Estimates, from a fitted model

For each compound: ML-estimated bulk modulus [GPa]; ML-estimated formation enthalpy [eV per atom]
HoHO2, 110 -2.91
intermetallic Be3Bi2, 60 0.12
CaSbO3, 120 -2.35
hafnium antimonide (Hf3Sb4), 90 -0.65
AgZn(HfO3)(OH), 110 -2.04
TeSiN4, 33 0.08
intermetallic Ba3Bi2, 29 -1.07
Sc0.24Zr0.76F3.5, 67 -4.06